{"formula": "Sr2NiO3", "sg": "Immm", "xc": "ML-DFT-r2SCAN", "high-frequency dielectric constant ε∞ (r2SCAN)": 4.90}
{"formula": "TaFe2Pd", "sg": "P42/mmc", "case": "(101) face", "xc": "ML-DFT-r2SCAN", "specific surface energy [J m-2]": 2.33}
{"formula": "Rb2AgRhBr6", "sg": "P-3m1", "xc": "ML-r2SCAN+rVV10", "electron band mass [mₑ]": 0.98}
{"formula": "SiSeS", "sg": "P21/c", "case": "Cl on Se's site", "xc": "ML-r2SCAN+rVV10 with HSE06 band edges", "remark": "further charges may be stable", "(+/0) CTL above the VBM [eV]": 2.06}